- Sr3BiRhO6 (space group R-3c): ML-DD-r2SCANH with spin-orbit coupling predicted bandgap energy 3.28 eV
- BiLiTeTh (space group P-3m1): ML-HSE06 with spin-orbit coupling predicted bandgap energy 0.74 eV
- K2Zn(SeN4)2·6H2O (space group P2_1/c): ML-HSE06 hybrid DFT predicted bandgap energy 5.44 eV
- SrZrTe3 (space group Pnma): ML-QSGW predicted bandgap energy 0.70 eV